# Properties predicted by machine learning for known or invented materials (not simulated directly)

- Ba<sub>2</sub>Zn<sub>2</sub>SnSi in P-6m2: ML-r²SCAN interband contribution to ε<sub>2</sub> at 5 eV 6.5
- Sc2Rh4V3 in C2/m: ML-r²SCAN interband contribution to ε<sub>2</sub> at 5 eV 11
- Ca<sub>2</sub>RhHf<sub>2</sub> in C2/m: ML-r2SCAN+rVV10 interband contribution to ε<sub>2</sub> at 5 eV 5.5
- Mo7Cu in I4/mmm: ML-r²SCAN interband contribution to ε<sub>2</sub> at 5 eV 17
- ZrNp<sub>2</sub>Mo<sub>7</sub>Rh<sub>4</sub> in R3m: ML-r²SCAN interband contribution to ε<sub>2</sub> at 5 eV 13
- Y<sub>2</sub>RhAs in Amm2: ML-r²SCAN interband contribution to ε<sub>2</sub> at 5 eV 8.4
- La<sub>2</sub>SnAu<sub>3</sub>Ir<sub>4</sub> in Pm: ML-r²SCAN interband contribution to ε<sub>2</sub> at 5 eV 8.2
- AuB<sub>5</sub> in C2/m: ML-r²SCAN interband contribution to ε<sub>2</sub> at 5 eV 8.4
- Pd<sub>5</sub>SnGe in P4/mmm: ML-r²SCAN interband contribution to ε<sub>2</sub> at 5 eV 5.8
- CaLaPdSi2 in C2/m: ML-r²SCAN interband contribution to ε<sub>2</sub> at 5 eV 7.5
- Zr<sub>2</sub>V<sub>4</sub>Ga<sub>11</sub>Ni<sub>2</sub> in Cmmm: ML-r²SCAN interband contribution to ε<sub>2</sub> at 5 eV 14
- Mo<sub>2</sub>AuAl<sub>2</sub> in P4/mbm: ML-r²SCAN interband contribution to ε<sub>2</sub> at 5 eV 11